Machine-learning estimates, not calculations

compound; theory; remark; work of interfacial separation [J m-2]
P6222 NbSi2(0001) on Cmcm CaAg(010); ML-estimated r2SCAN+rVV10; -; 1.81
cubic Laves phase LuIr2 (111)/orthorhombic Al4CO4 (110); ML-estimated r2SCAN+rVV10; this method failed a lab check: work of separation; 2.08
tetragonal Ti2N (210)/monoclinic CoGe (001); ML-estimated r2SCAN+rVV10; -; 4.32
trirutile MgSb2O6 (001)/cubic KBr (100); ML-estimated r2SCAN+rVV10; -; 0.86